## tetragonal MgPd6Si in P4/mmm
ML-r²SCAN results
shear modulus: 42.4 GPa

## hexagonal LaCo3GeC in P6/mmm
ML-r²SCAN results
shear modulus: 81 GPa

## monoclinic Pd8AuSb2 in C2/m
ML-r²SCAN results
shear modulus: 33.6 GPa

## GeTe3O8 in Ia-3
ML-r²SCAN results
shear modulus: 44.2 GPa

## hexagonal YbRh3B2 in P6/mmm
ML-r²SCAN results
shear modulus: 114 GPa

## orthorhombic mercury(II) metavanadate in Pnma
ML-r²SCAN results
shear modulus: 33.0 GPa

## monoclinic Sr14Ti5Ru7Rh8F14 in C2/m
ML-r²SCAN results
shear modulus: 43.1 GPa

## CsSrCl3 in P1
ML-r²SCAN+rVV10 results
shear modulus: 7.1 GPa

## orthorhombic La2NiAs2 in C222
ML-r²SCAN results
shear modulus: 38.9 GPa

## InTh3N5 in P4/ncc
ML-r²SCAN results
shear modulus: 61 GPa

## Nb6WMn in I4/mmm
ML-r²SCAN results
shear modulus: 53 GPa

## tetragonal Zr2Co12Mo2P11 in I-42m
ML-r²SCAN results
shear modulus: 112 GPa